compound  space group  functional  Debye temperature [K]
BaSrMgO$_{3}$  Pnma, No. 62  ML-r2SCAN+rVV10  400
Zr$_{4}$Al$_{2}$Sn$_{10}$MoP$_{2}$  R3m, No. 160  ML-r²SCAN  321
In$_{2}$Se  I4$_{1}$/amd, No. 141  ML-r2SCAN+rVV10  181
Ba2SiAsP  P21/m  ML-r2SCAN+rVV10  199
NaPd$_{2}$PtGeSi  Imm2, No. 44  ML-r²SCAN  275
Ni$_{9}$Al$_{2}$As  P4/mmm, No. 123  ML-r²SCAN  527
ZrMn$_{6}$MgSn$_{5}$  P-6m2, No. 187  ML-r²SCAN  332
Ti$_{3}$Ni$_{2}$RhZn$_{3}$  Pmm2, No. 25  ML-r²SCAN  379
Na4Al3Ge3O12Cl  P-43n  ML-r²SCAN  391
Ba$_{6}$Y$_{3}$TaBe$_{3}$Al$_{9}$Ga$_{12}$  P-4m2, No. 115  ML-r²SCAN  312
La$_{2}$MoN$_{2}$  C2/m, No. 12  ML-r²SCAN  347
Y$_{5}$Tm$_{5}$Mg$_{6}$Sc$_{2}$Ag$_{6}$  Cmmm, No. 65  ML-r²SCAN  226
SrPd$_{2}$Sb$_{4}$  C2/m, No. 12  ML-r²SCAN  200
K4Ac8Te7As4Se  P21/c  ML-r2SCAN+rVV10  187
La$_{2}$Co$_{3}$RuSi$_{4}$  P-4m2, No. 115  ML-r²SCAN  453
Cs$_{5}$Cd$_{2}$In$_{11}$  Amm2, No. 38  ML-r²SCAN  140